Sr₃Zn₂ in R3̄
functional: ML-r²SCAN
interband ε2 (3 eV): 2.9

In₂Ga₂SnRh₂ in I4̄
functional: ML-r²SCAN
interband ε2 (3 eV): 16

La₂CuAsIr₂Rh₂ in I4̄m2
functional: ML-r²SCAN
interband ε2 (3 eV): 16

La₃Sc₃SnIrPd in Pbam
functional: ML-r²SCAN
interband ε2 (3 eV): 12

Sc4Ca3In in R-3m
functional: ML-r²SCAN
interband ε2 (3 eV): 6.5

ZrIrIn in F-43m
functional: ML-r²SCAN
interband ε2 (3 eV): 18

CoPtBi₆ in R3̄
functional: ML-r2SCAN+rVV10
interband ε2 (3 eV): 15

SrY₂Cu₄ in Immm
functional: ML-r²SCAN
interband ε2 (3 eV): 7.1

Pt₅Ga₃ in Pbam
functional: ML-r²SCAN
interband ε2 (3 eV): 14

Nb₆MnAs₂ in P6̄2m
functional: ML-r²SCAN
interband ε2 (3 eV): 20

IrCuZn4 in C2/m
functional: ML-r²SCAN
interband ε2 (3 eV): 13

Ti4VO4 in I4/m
functional: ML-r²SCAN
interband ε2 (3 eV): 9

Ti₇In₃ in C2/m
functional: ML-r²SCAN
interband ε2 (3 eV): 14

Hf₃Bi₂ in P4/nbm
functional: ML-r²SCAN
interband ε2 (3 eV): 16

CaSc₂In₂Ni₇ in P6̄
functional: ML-r²SCAN
interband ε2 (3 eV): 12

chi-phase Zr₅Re₂₄
functional: ML-r²SCAN
interband ε2 (3 eV): 26